# Approximate values from a learned model for real and hypothetical materials (not calculations)

ML-r2SCAN+U gives rhombohedral CuMgO2 in R-3m an electron effective mass along c of 3.8 m0.
ML-DFT (r2SCAN) predicts that orthorhombic PtPd3Sr4 in Pmm2 has a modulus of elasticity of 55 GPa.